Approximate values from a learned model for materials that may not exist:

We ran ML-HSE on amorphous Si0.63Y0.37O0.926N0.592 (remark: a learned potential made the glass) and found that its estimated bandgap energy with band tails included is 4.40 eV.
We ran ML-r2SCAN with HSE06's shift on amorphous Si0.79La0.14Zr0.07O0.867N0.709 (remark: a learned potential made the glass; this method failed a lab check) and found that its estimated optical gap E_opt from Tauc extrapolation is 4.18 eV.
We ran ML-r2SCAN+rVV10 on bilayer NbRhTe4 (remark: this method failed a lab check) and found that its work of separation is 0.367 J m-2.
When SrCaF5 [Fddd] is calculated with ML-r2SCAN+U and HSE06, the electronic contribution to the dielectric constant is 2.47.
When the Ni_Pd + Pd_Ni antisite pair in Ga2Nb2Ni4Pd3Sc [P4/mmm] (charge: 0) is calculated with ML-r²SCAN, the total energy change on exchanging the positions of two nearby atoms is -0.12 eV.
When the (001) face of CsNaO [P4/nmm] is calculated with ML-r²SCAN, the IP is 1.64 eV.
We ran ML-HSE on Cr2Cu4FeMnO8 [P1] and found that its electronic contribution to the dielectric constant is 5.72.
When B2Bi2O12SbTb [Pban] is calculated with ML-r2SCAN+U (remark: without LO-TO splitting), the highest phonon wavenumber at q = 0 (without LO–TO splitting) is 1187 cm^-1.
When the (001) surface of SrMoOF4 [Pbcm] (from the bulk band edges) is calculated with ML-HSE, the IP is 6.22 eV.
When amorphous Si0.67Zr0.26B0.07O0.863N0.735 is calculated with ML-r2SCAN+rVV10 (remark: a learned potential made the glass), the formation energy is -2.15 eV per atom.
When TaC(100)/single-layer PtTe2 is calculated with ML-r2SCAN+rVV10, the unrelaxed work of adhesion is 0.96 J m-2.
We ran ML-r2SCAN+rVV10, averaged at 300 K on Ba2O4Si [P1] and found that its average effective mass of holes is 8.5 m0.
When ScRhPdBi [F-43m] is calculated with ML-r²SCAN, the shear modulus G is 21.8 GPa.
When the a-SiO2/a-HfO2 heterostructure with a ternary oxide interlayer of 75 cation% Ce and 25 cation% Ga is calculated with ML-r²SCAN (remark: a learned potential made the glass; this method failed a lab check; the HfO2 is largely crystalline), the threshold voltage shift ΔVth is -0.407 V.
When the (001) face of BiKNaO4Y [P2] is calculated with ML-r²SCAN, the IP is 2.75 eV.
We ran ML-r²SCAN on Ga3H18MgNa7 [P2_12_12_1] and found that its estimated band-gap energy is 4.62 eV.
When amorphous Si0.59Ti0.26Ta0.15O1.335N0.494 is calculated with ML-HSE (remark: a learned potential made the glass), the estimated bandgap energy with band tails included is 3.16 eV.
When amorphous C55N12Sr18H15 at 2.370 g/cm³ is calculated with ML-r2SCAN+rVV10 (remark: a learned potential made the glass), the E is 130 GPa.
We ran ML-r²SCAN on the (001) surface of AgPbB5O10 [P21] and found that its E_surf is 0.71 J m-2.
We ran ML-r2SCAN+rVV10 on ordered WTe0.5S1.5 [P3m1] and found that its compression modulus is 56 GPa.
We ran ML-r2SCAN+rVV10 on LiS [Cm] and found that its electron band mass is 0.48 m0.
We ran ML-r2SCAN with HSE06's shift on amorphous (SiO2)0.674(B2O3)0.163(SrO)0.163 (remark: a learned potential made the glass; this method failed a lab check) and found that its estimated optical gap E_opt from Tauc extrapolation is 6.99 eV.
When MgSr4Te5 [P1] is calculated with ML-HSE, the estimated band-gap energy is 2.51 eV.
We ran ML-r2SCAN with HSE06 band edges on Ni3Ge on AlSb(001) (remark: this method failed a lab check) and found that its Ec − EF at the interface is 0.96 eV.
We ran ML-r2SCAN+rVV10 on 1T-TaS2/single-layer ZrSe3 and found that its unrelaxed work of adhesion is 0.32 J m-2.
When TaSi2 on Ge(100) is calculated with ML-r2SCAN with HSE06 band edges (remark: this method failed a lab check), the Ec − EF at the interface is 0.57 eV.
When GaW2N3 [P21] is calculated with ML-r2SCAN+rVV10, the estimated band-gap energy is 0.00 eV.
We ran ML-r²SCAN on the (116) face of BeGe2Sn [I-42d] and found that its E_surf is 0.98 J m-2.
We ran ML-r²SCAN on RbKCdF4 [Cmcm] and found that its hole eff. mass is 1.86 m0.
We ran ML-r2SCAN+rVV10 with HSE06 band edges on the MgPd(100)/NiTiO3(0001) interface (remark: this method failed a lab check) and found that its Ec − EF at the interface is 1.03 eV.
When amorphous W5Sb32Te63 is calculated with ML-r²SCAN (remark: a learned potential made the glass), the static dielectric constant is 40.7.
We ran ML-r2SCAN+rVV10 on a learned potential's paths on sulfur interstitial migration in Hg2MgS3 [Cc] (path: the easiest) and found that its migration barrier Em is 0.38 eV.